Predictions of a model fitted to DFT (not calculations):

compound	space group	system	theory	isotopically pure average lattice thermal conductivity at 300 K (r2SCAN, BTE) [W/(m·K)]
tetragonal B₄As₃N	P4̄m2, no. 115	temperature: 300	ML-DFT-r2SCAN	213